ML-r²SCAN predicts that RbIn2 (space group Imma) has a reflectance (450 nm) of 60 %.
ML-r²SCAN+rVV10 with HSE06 band edges gives ZnO (11-20) on BaSiN$_{2}$ (010) a conduction offset (film less substrate) of -3.7 eV.
ML-r²SCAN predicts that YPdCu (space group P-6m2) has a volume of 19 Å³ per atom.
ML-r²SCAN predicts that Ga$_{2}$GeNb$_{12}$S$_{24}$ (space group Imm2, No. 44) has an elastic constant (C12) of 44 GPa.
ML-r²SCAN gives Nb2CoPtRh (space group Fmmm) a least unscreened plasma energy over polarisations of 3.3 eV.
ML-r²SCAN predicts that HfAl$_{3}$Si (space group Cm, No. 8) has an interband ε2 (1 eV) of 44.
ML-r²SCAN+rVV10 with HSE06 band edges gives CaZnF$_{4}$ (112) on rhombohedral Ga$_{2}$O$_{3}$ (0001) a conduction offset (film less substrate) of 1.1 eV.
ML-r²SCAN+rVV10 shifted to the HSE06 gap gives Cs$_{2}$ReAgCl$_{5}$ (space group Pnma, No. 62) a refractive index at 589 nm of 2.0.
ML-r²SCAN shifted to the HSE06 gap predicts that LaCu$_{2}$ScO$_{2}$Se$_{2}$ (space group P4mm, No. 99) has a direct absorption at 589 nm of 0 per μm.
ML-r²SCAN+rVV10 gives La$_{5}$NiTe$_{2}$ (space group Pbam, No. 55) an elastic constant (C66) of 26 GPa.
ML-r²SCAN+U and HSE06 predicts that Ba$_{3}$Nb$_{2}$ZnO$_{8}$ (space group C2/m, No. 12) has a birefringence of 0.26.
ML-r²SCAN gives GeB$_{6}$Mo$_{4}$Pt (space group Cmcm, No. 63) a Young's modulus of 370 GPa.